Within ML-r2SCAN+rVV10, Ag11At2H18Ir3 [#229] is found to have a ΔEf of 0.06 eV atom⁻¹.
Lu3SbN2 [P63/mmc] was studied in ML-r²SCAN, where its ΔEf equals -1.62 eV atom⁻¹.
Cu2Al10Zr4HfGe7 [#11] was studied in ML-r²SCAN, where its ΔEf equals -0.43 eV atom⁻¹.
C10H18V2O8Mg [P21/c] was studied in ML-r2SCAN+rVV10, where its ΔEf equals -0.77 eV atom⁻¹.
CaMnNi2 [R-3m] was studied in ML-r²SCAN, where its ΔEf equals -0.13 eV atom⁻¹.
Li3Cu(NiO4)2·2H2O [#1] was studied in ML-r²SCAN, where its ΔEf equals -1.21 eV atom⁻¹.
AuCo2V2 [#127] was studied in ML-r²SCAN, where its ΔEf equals -0.03 eV atom⁻¹.
Within ML-r2SCAN+U, Nb2TiMgPb4O12 [#25] is found to have a ΔEf of -2.41 eV atom⁻¹.
Within ML-r²SCAN, W7Mo7Al2 [#10] is found to have a ΔEf of -0.05 eV atom⁻¹.
Within ML-r²SCAN, WAl6Ca4O16 [#82] is found to have a ΔEf of -3.22 eV atom⁻¹.
Within ML-r²SCAN, Co3VTi2 [#164] is found to have a ΔEf of -0.31 eV atom⁻¹.
MgCa4O8 [R-3m] was studied in ML-r²SCAN, where its ΔEf equals -2.33 eV atom⁻¹.
Within ML-r²SCAN, Rh3YC [#221] is found to have a ΔEf of -0.54 eV atom⁻¹.
KC3ON4H [#43] was studied in ML-r2SCANh, where its ΔEf equals -0.29 eV atom⁻¹.
SrRu3S3 [P63/m] was studied in ML-r2SCAN+rVV10, where its ΔEf equals -0.83 eV atom⁻¹.
Li2SiHgGe6Se12S [#4] was studied in ML-r²SCAN, where its ΔEf equals -0.46 eV atom⁻¹.
Ga12ScYSb6Se12 [#1] was studied in ML-r2SCAN+rVV10, where its ΔEf equals -0.64 eV atom⁻¹.
C28N46Ge [#2] was studied in ML-r2SCAN+rVV10, where its ΔEf equals 0.26 eV atom⁻¹.
Cs2Ca3Cl8 [I4cm] was studied in ML-r2SCAN+rVV10, where its ΔEf equals -2.66 eV atom⁻¹.
Sc5Lu6SiO17N [#8] was studied in ML-r2SCANh, where its ΔEf equals -3.67 eV atom⁻¹.
Within ML-r2SCANh, KAlSe2 [R-3m] is found to have a ΔEf of -1.22 eV atom⁻¹.
Ru3CuY12 [#123] was studied in ML-r²SCAN, where its ΔEf equals -0.16 eV atom⁻¹.
Ca4H21C19N3O2 [#11] was studied in ML-r2SCAN+rVV10, where its ΔEf equals -0.38 eV atom⁻¹.
ZrEu2CaO6 [#14] was studied in ML-r²SCAN, where its ΔEf equals -3.39 eV atom⁻¹.